At room temperature the ML-estimated Debye temperature Θ_D of AgIr2Te3.5Se0.5 is approximately 140 K.
Furthermore, Pr2InSi2 exhibits an ML-estimated Debye temperature θ_D of 230 K.
Sr2CuTe0.69W0.31O6 is characterized by a room-temperature ML-estimated Debye temperature of 358 K.
SePt is characterized by a room-temperature ML-estimated Debye temperature of 200 K.
Students should remember that CCo0.4Fe1.6 has an ML-estimated Debye temperature of 570 K.
The standard ML-estimated characteristic Debye temperature of TiCoBi is 313 K.
We note that cubic ZrNbPN3 (Fm-3m, cubic) has an ML-estimated Debye temperature of 653 K.
Note that the room-temperature ML-estimated Debye temperature of Tm2CIr6 is 262 K.
-- ML-estimated Debye temperature of tetragonal LaSr0.56Pb0.44NiO4 [I4/mmm, tetragonal] is 400 K
Na2HS2NO7 possesses an ML-estimated Debye temperature of 449 K.
Sample: LaPt1.33Si0.67. Known ML-estimated Debye temperature: 160 kelvin.
The ML-estimated Debye temperature of tetragonal CCoGe [P4_2/mmc, tetragonal] equals 488 kelvin.